crystal, symmetry, case, method, E_f [eV]
BaAl2O4, P21, "neutral O vacancy, O-rich", ML-r2SCAN, 6.4
CsMo6Se8, "R-3, No. 148", "neutral cesium vacancy, Cs-rich growth conditions", ML-r2SCAN, 2.8